# Predictions of a model fitted to DFT for materials that may not exist (not first-principles results)

According to ML-r2SCAN shifted to the HSE06 gap, hexagonal SrGaAsS (space group P6<sub>3</sub>mc, hexagonal) has an efficiency of an ideal solar cell 0.5 μm thick by direct absorption of 24.7 %.
According to ML-r2SCAN+U shifted to the HSE06 gap, monoclinic AlNbF<sub>4</sub> (space group C2/c, monoclinic) has an efficiency of an ideal solar cell 0.5 μm thick by direct absorption of 13.5 %.
According to ML-r2SCAN+rVV10 shifted to the HSE06 gap, triclinic C<sub>30</sub>H<sub>32</sub>N<sub>2</sub>O<sub>2</sub>Sn<sub>2</sub>Si<sub>2</sub> (space group P-1, triclinic) has an efficiency of an ideal solar cell 0.5 μm thick by direct absorption of 4.0 %.
According to ML-r2SCAN shifted to the HSE06 gap, monoclinic K<sub>2</sub>ZnAl<sub>6</sub>O<sub>11</sub> (space group C2/c, monoclinic) has an efficiency of an ideal solar cell 0.5 μm thick by direct absorption of 0.0 %.
At the ML-r2SCAN shifted to the HSE06 gap level, BaMg3TiN4 (space group C2/c) shows an efficiency of an ideal solar cell 0.5 μm thick by direct absorption of 1.2 %.
At the ML-r2SCAN+U shifted to the HSE06 gap level, Ni4Sb2O9 (space group P-3c1) shows an efficiency of an ideal solar cell 0.5 μm thick by direct absorption of 0.3 %.
At the ML-r2SCAN+U+rVV10 shifted to the HSE06 gap level, Ag3Na3MnCl8 (space group R-3m) shows an efficiency of an ideal solar cell 0.5 μm thick by direct absorption of 0.0 %.
According to ML-r2SCAN+rVV10 shifted to the HSE06 gap, triclinic C<sub>16</sub>H<sub>11</sub>BrN<sub>2</sub>O<sub>2</sub> (space group P-1, triclinic) has an efficiency of an ideal solar cell 0.5 μm thick by direct absorption of 2.2 %.
At the ML-r2SCAN shifted to the HSE06 gap level, orthorhombic CsNaGd<sub>2</sub>O<sub>4</sub> (space group Cmcm, orthorhombic) shows an efficiency of an ideal solar cell 0.5 μm thick by direct absorption of 0.0 %.
At the ML-r2SCAN+rVV10 shifted to the HSE06 gap level, triclinic KLiYTeSe<sub>6</sub> (space group P-1, triclinic) shows an efficiency of an ideal solar cell 0.5 μm thick by direct absorption of 24.3 %.
At the ML-r2SCAN shifted to the HSE06 gap level, Sr2GaAsS5 (space group Cmc21) shows an efficiency of an ideal solar cell 0.5 μm thick by direct absorption of 6.6 %.
According to ML-r2SCAN+rVV10 shifted to the HSE06 gap, rhombohedral AcMgGeCl (space group R-3m, rhombohedral) has an efficiency of an ideal solar cell 0.5 μm thick by direct absorption of 23.1 %.
At the ML-r2SCAN shifted to the HSE06 gap level, Ca4TiN4 (space group P-1) shows an efficiency of an ideal solar cell 0.5 μm thick by direct absorption of 5.7 %.
At the ML-r2SCAN shifted to the HSE06 gap level, monoclinic VCuH<sub>11</sub>C<sub>14</sub>O<sub>6</sub> (space group P2<sub>1</sub>/c, monoclinic) shows an efficiency of an ideal solar cell 0.5 μm thick by direct absorption of 1.6 %.
At the ML-r2SCAN shifted to the HSE06 gap level, monoclinic LaMoAcO<sub>6</sub> (space group P2<sub>1</sub>/c, monoclinic) shows an efficiency of an ideal solar cell 0.5 μm thick by direct absorption of 0.0 %.
According to ML-r2SCAN shifted to the HSE06 gap, orthorhombic MgCoBO<sub>4</sub> (space group Pnma, orthorhombic) has an efficiency of an ideal solar cell 0.5 μm thick by direct absorption of 0.0 %.